Estimated by a model fitted to DFT

Formula	Case	Method	Remark	+2/+1 ionization level above the VBM [eV]
zinc-blende InP	fluorine atom occupying a phosphorus site paired with a tungsten atom occupying an indium site	ML-estimated HSE06	shallow levels aren't counted	0.68